Note: every value here is a machine-learned estimate of the named method's result; none was calculated or measured. Some random noise has been added.

Turning to the Sn-on-Si substitution and interstitial Hf in adjacent positions in the 4H-SiC lattice, the ML-estimated HSE06 neutral complex binding energy amounts to 0.37 eV.
What does ML-estimated HSE06 give for the pair binding energy of the 1NN complex of a single Cu interstitial with Co occupying one Ga site in GaN (remark: all defects neutral)? 1.4 eV.
The binding energy (energy released when two neutral defects form a neutral pair) that ML-estimated HSE06 assigns to a complex of Cu on the Ga sublattice and the Cl_Sb substitutional defect at nearest-neighbour separation in zinc-blende GaSb is 1.6 eV.
According to ML-estimated HSE06, the binding energy for monolayer WSe2 with vanadium occupying one W site sitting right next to an adsorbed Ru atom (remark: all defects neutral) equals 2.5 eV.
[ML-estimated HSE06] The binding energy (drop in energy from two distant neutral defects to one neutral pair) for Nb on the Hf sublattice next to interstitial Al in HfO2 (P21/c) is 0.56 eV.
In ML-estimated HSE06, the defect-pair binding energy (all species neutral, positive for attraction) associated with a single Au atom replacing Al adjacent to S on the O sublattice in α-Al2O3 is 1.87 eV.
Q: What is the ML-estimated HSE06 pair stabilization energy (energy saved by combining two neutral defects into a neutral complex) for the nearest-neighbour configuration of substitutional Mn on the Ga site and Ni at a site normally held by Ga in zinc-blende GaP? A: 0.5 eV.
ML-estimated HSE06 | the nearest-neighbour configuration of the H_i defect and a single F atom replacing Te in zinc-blende CdTe | binding energy (energy released when two neutral defects form a neutral pair) | about 1.56 eV
